Estimated by a model fitted to DFT

Al(001)/Co-terminated CoSi(111) interface | ML-estimated r²SCAN+rVV10 (remark: this method has passed no lab check, and failed one on pairs that react) | work of separation W_sep 2.71 J/m²
Pd3Te2(010) [Cmcm] on SrNbO3(100) [Pnma] | ML-estimated r²SCAN+rVV10 | work of separation W_sep 1.9 J/m²
Ag(001) on Ga2O3(11−20) (corundum structure) | ML-estimated r²SCAN+rVV10 (remark: this method failed a lab check: a work of adhesion's change between two substrates) | work of separation W_sep 1.09 J/m²
NbO(100) [Pm-3m] on CaZn2P2(0001) [P-3m1] | ML-estimated r²SCAN+rVV10 (remark: this method failed a lab check: work of separation) | work of separation W_sep 1.54 J/m²
Pca21 HfO2(110) on Pnma P2O5(100) | ML-estimated r²SCAN+rVV10 | work of separation W_sep 0.82 J/m²
Er(0001) [P63/mmc] on Os(0001) [P63/mmc] | ML-estimated r²SCAN+rVV10 | work of separation W_sep 4.38 J/m²
ScGe(111) [Cmcm] on Ti4O5(100) [I4/m] | ML-estimated r²SCAN+rVV10 | work of separation W_sep 2.06 J/m²
AlB2(10-12) [P6/mmm] on Ca4P2O(101) [I4/mmm] | ML-estimated r²SCAN+rVV10 (remark: this method failed a lab check: work of separation) | work of separation W_sep 1.22 J/m²
Y3Ge5(001) [Fdd2] on NaBr(100) [Fm-3m] | ML-estimated r²SCAN+rVV10 (remark: this method failed a lab check: work of separation) | work of separation W_sep 0.38 J/m²
Rh2S3(100) [Pbcn] on Ca4Al6O13(100) [I-43m] | ML-estimated r²SCAN+rVV10 | work of separation W_sep 0.78 J/m²
Os(0001) [P63/mmc] on TbMg(100) [Pm-3m] | ML-estimated r²SCAN+rVV10 | work of separation W_sep 3.68 J/m²
ScPt(110) [Pm-3m] on CdP2(100) [Pna21] | ML-estimated r²SCAN+rVV10 (remark: this method failed a lab check: work of separation) | work of separation W_sep 1.43 J/m²
K(110)/NiGe(011) interface | ML-estimated r²SCAN+rVV10 (remark: this method has passed no lab check, and failed one on pairs that react) | work of separation W_sep 1.23 J/m²
P-3c1 Mg4Nb2O9(0001) on Pnma BaCO3(100) | ML-estimated r²SCAN+rVV10 | work of separation W_sep 0.95 J/m²
NaO(10-10) [P-62m] on KAs(001) [P212121] | ML-estimated r²SCAN+rVV10 | work of separation W_sep 0.77 J/m²
NiMnSb(111) [F-43m] on Nb2GaC(0001) [P63/mmc] | ML-estimated r²SCAN+rVV10 | work of separation W_sep 3.75 J/m²